Approximate values from a learned model for real and hypothetical materials.

Calculations on intermetallic ZnGa₄Al₄ (I4/mmm) with ML-r2SCAN yield a plasma frequency of 9.91 eV.